Neural-network predictions for materials that may not exist:

amorphous Al2O3-SiO2-HfO2 (molar ratio 32.5:58.3:9.3) by ML-r²SCAN+rVV10 (remark: a learned potential made the glass) -> density 3.15 g/cm³
cubic Mg3Ir in #223 by ML-DFT-r2SCAN (remark: without LO-TO splitting) -> top optical phonon 334 cm-1
monoclinic SrCa4Pd2 in #15 by ML-DFT-r2SCAN -> plasma frequency 2.45 eV
orthorhombic K3BaCo2As2S10 in #36, (010) surface, from the bulk band edges by ML-r²SCAN+rVV10 -> ionization energy 4.52 eV
trigonal Hf4Zr2TiN2O19 in #162 by ML-DD-r²SCANH with spin-orbit coupling -> predicted band gap 5.01 eV
Ru in P63/mmc, dilute Au solute by ML-DFT-r2SCAN -> heat of solution from its element 1.45 eV
GeTeSe homobilayer by ML-r²SCAN+rVV10 (remark: this method failed a lab check) -> work of separation 0.286 J/m²
monoclinic HfO2(10-1)/γ-Ca2GeO4(100) stack by ML-r²SCAN+rVV10 (remark: this method failed a lab check) -> work of separation 1.82 J/m²
monoclinic HfNb2Mo8 in #12 by ML-DFT-r2SCAN -> plasma frequency 6.00 eV
tetragonal AlInAs2(100) [zincblende (110)] covered by orthorhombic Sr2Ta2O7(010), coincidence cell 2 by ML-r²SCAN+rVV10 with HSE06 band edges -> valence offset (film less substrate) -3.91 eV
monoclinic Co5MnO12 in #12 by ML-r²SCAN+U -> mean electron mass 3.9 m_e
tetragonal Y5Zr3O in #140, (101) surface by ML-DFT-r2SCAN -> surface energy 1.21 J/m2
trigonal RbLuCrFeO4 in #147 by ML-DFT-HSE06 (remark: without LO-TO splitting) -> top optical phonon 741 cm-1
orthorhombic SiPb2O6 in #51, (001) surface by ML-RPBE -> adsorption energy of O by RPBE 3.46 eV
Sr2Ca2Co2TeSeO12 in P21/c by ML-r²SCAN+U -> mean electron mass 0.59 m_e
P63/mmc AuSn(0001) on Fm-3m PaN(110) by ML-r²SCAN+rVV10 (remark: this method failed a lab check) -> work of separation 2.40 J/m²